Surrogate-model predictions

When the rhombohedral barium hexafluorogermanate (01-12)/orthorhombic Cd$_{2}$GeAs$_{4}$(001) interface is calculated with surrogate r2SCAN+rVV10, the work of separation is 0.29 J/m².
When the hexagonal nickel nitride (10-11)/tetragonal molybdenum disilicide (101) interface is calculated with surrogate r2SCAN+rVV10, the work of separation is 5.25 J/m².
We ran surrogate r2SCAN+rVV10 on the cubic terbium monotelluride (100)/cubic hafnium carbide (100) interface and found that its work of separation is 0.93 J/m².
We ran surrogate r2SCAN+rVV10 on the orthorhombic indium phosphate (011)/orthorhombic tantalum(V) nitride (110) interface and found that its work of separation is 1.36 J/m².